Calculated results with some random noise added

- α-quartz GeO2 (P3121), Al on Ge's site next to Hf on Ge's site: approximate HSE06 hybrid DFT binding energy (positive if they attract) (Fermi level at the conduction band's bottom) -0.03 eV
- orthorhombic yttrium trifluoride (Pnma), Fe interstitial migration, +3 charge state, unpaired electrons: 5: approximate r2SCAN meta-GGA migration barrier (along [0 1 0]) 1.76 eV
- MgO (Fm-3m), Ga on Mg's site next to a vacancy of O: approximate HSE06 hybrid DFT binding energy (positive if they attract) (Ga_Mg(-1) + v_O(0) → Ga_Mg–v_O(-1)) 1.03 eV
- anatase (titania), defect pair of a Nb atom occupying a Ti lattice site and a F atom occupying an O lattice site: approximate HSE06 hybrid DFT binding energy (positive if they attract) (Fermi level at the conduction band's bottom) -0.02 eV
- zinc blende ZnSe (F4̄3m), defect pair of a Li atom occupying a Zn lattice site and an In atom occupying a Zn lattice site: approximate HSE06 hybrid DFT binding energy (positive if they attract) (between neutral defects) 2.25 eV
- 4H-carborundum, defect pair of an O atom occupying a C lattice site and an Al atom occupying a Si lattice site: approximate HSE06 hybrid DFT binding energy (positive if they attract) (between neutral defects) 3.4 eV
- monoclinic hafnium dioxide (P2₁/c), defect pair of an Y atom occupying a Hf lattice site and a La atom occupying a Hf lattice site: approximate HSE06 hybrid DFT (remark: the host may rearrange around La_Hf–Y_Hf(0)) binding energy (positive if they attract) (La_Hf(0) + Y_Hf(0) → La_Hf–Y_Hf(0)) 0.69 eV
- beta-Si3N4 (P63/m), vacancy of N next to interstitial H: approximate HSE06 hybrid DFT transition level below conduction band (-2/-3) -0.05 eV
- diamond cubic Si (Fd-3m), B on Si's site next to Zn on Si's site: approximate HSE06 hybrid DFT binding energy (positive if they attract) (B_Si(-1) + Zn_Si(0) → B_Si–Zn_Si(-1)) 0.38 eV
- zinc-blende CdTe (F-43m), Ag on Cd's site next to P on Te's site: approximate HSE06 hybrid DFT binding energy (positive if they attract) (Ag_Cd(0) + P_Te(-1) → Ag_Cd–P_Te(-1)) 0.05 eV
- wurtzite aluminium nitride, defect pair of interstitial N and a B atom occupying an Al lattice site: approximate HSE06 hybrid DFT binding energy (positive if they attract) (Fermi level at the valence band's top) 1.56 eV
- orthorhombic disilicon dinitride oxide (Cmc2₁), Mn interstitial migration, +2 charge state, unpaired electrons: 5: approximate HSE06 hybrid DFT migration barrier (along [0 0 1]) 0.84 eV
- alpha-Al2O3 (R-3c), vacancy of Al next to a vacancy of O: approximate HSE06 hybrid DFT (remark: the host may rearrange around v_Al–v_O(+2); v_Al can rearrange into a lower defect) binding energy (positive if they attract) (v_Al(0) + v_O(+2) → v_Al–v_O(+2)) 1.59 eV
- h-boron nitride, defect pair of a C atom occupying a N lattice site and a B antisite on the N site: approximate HSE06 hybrid DFT binding energy (positive if they attract) (between neutral defects) 0.56 eV
- ZnO (P63mc), Ni migration by the interstitial mechanism, wurtzite, charge +2, unpaired electrons: 2: approximate r2SCAN meta-GGA migration barrier (within the (0 0 1) plane) 1.13 eV
- alpha-stannous oxide (P4/nmm), defect pair of a vacant O site and a K atom occupying a Sn lattice site: approximate HSE06 hybrid DFT binding energy (positive if they attract) (between neutral defects) 0.57 eV
- molybdenite (molybdenum(IV) sulfide) (P6₃/mmc), defect pair of a vacant Mo site and a Re atom occupying a Mo lattice site: approximate HSE06 hybrid DFT (remark: the donor level of Re_Mo is probably too deep) binding energy (positive if they attract) (between neutral defects) 0.98 eV
- zinc-blende GaP (F-43m), Cd on Ga's site next to S on P's site: approximate HSE06 hybrid DFT binding energy (positive if they attract) (Fermi level at the valence band's top) 0.66 eV
- zinc blende Si₀.₅Ge₀.₅, vacant Si site, ordered mixed crystal: approximate HSE06 hybrid DFT transition level above valence band (-1/-2) 1.15 eV
- wurtzite gallium(III) nitride, Li atom occupying a Ga lattice site: approximate HSE06 hybrid DFT transition level above valence band (0/-1) 0.6 eV
- GaAs (F-43m), Be migration by the vacancy mechanism, zinc-blende, on Ga's site, paired with a vacancy of Ga, charge -4: approximate r2SCAN meta-GGA (remark: The guest and the vacancy have formal charges of one sign, so they may repel, and be kept together only by the definition) migration barrier (in all three dimensions) 1.56 eV
- ZnTe (F-43m), P on Te's site next to P on Te's site: approximate HSE06 hybrid DFT binding energy (positive if they attract) (P_Te(-1) + P_Te(-1) → P_Te–P_Te(-2)) -0.6 eV
- ordered Hf₀.₅Zr₀.₅O₂ (Pc), defect pair of a W atom occupying a Hf lattice site and a F atom occupying an O lattice site, ordered mixed crystal: approximate HSE06 hybrid DFT binding energy (positive if they attract) (F_O(+1) + W_Hf(+2) → F_O–W_Hf(+3)) -0.36 eV
- monoclinic ZrO2 (P21/c), Ti on Zr's site next to a vacancy of Zr: approximate HSE06 hybrid DFT (remark: some electrons of Ti_Zr–v_Zr(-5) may be the host's own; Ti_Zr–v_Zr(-5) may not be converged; Ti_Zr–v_Zr can rearrange into a lower defect; v_Zr can rearrange into a lower defect) binding energy (positive if they attract) (Ti_Zr(-1) + v_Zr(-4) → Ti_Zr–v_Zr(-5)) -0.45 eV
- β-gallia, defect pair of a Ti atom occupying a Ga lattice site and a Be atom occupying a Ga lattice site: approximate HSE06 hybrid DFT binding energy (positive if they attract) (between neutral defects) 2.84 eV
- CaF2 (Fm-3m), Cl migration by the interstitial mechanism, fluorite-type, charge +1: approximate HSE06 hybrid DFT migration barrier (in all three dimensions) 0.67 eV
- wurtzite beryllia (P6₃mc), Hf interstitial migration, +2 charge state: approximate r2SCAN meta-GGA migration barrier (within the (0 0 1) plane) 2.37 eV
- alpha-germanium, defect pair of the O interstitial and substitutional Si: approximate HSE06 hybrid DFT binding energy (positive if they attract) (Fermi level at mid-gap) 0.69 eV
- zinc blende indium(III) phosphide (F4̄3m), P antisite on the In site: approximate HSE06 hybrid DFT transition level above valence band (+2/+1) 0.95 eV
- α-quartz silicon dioxide, defect pair of an As atom occupying a Si lattice site and an Al atom occupying a Si lattice site: approximate HSE06 hybrid DFT binding energy (positive if they attract) (Al_Si(-1) + As_Si(+1) → Al_Si–As_Si(0)) 1.14 eV
- rhombohedral yttrium oxide fluoride (R3̄m), Zn interstitial migration, +2 charge state: approximate r2SCAN meta-GGA migration barrier (within the (0 0 1) plane) 2.72 eV
- ZrSiO4 (I41/amd), Cl migration by the vacancy mechanism, zircon-type, on O's site, paired with a vacancy of O, charge +1: approximate r2SCAN meta-GGA (remark: At the highest saddle the closed shell isn't the lowest electronic state) migration barrier (in all three dimensions) 4.43 eV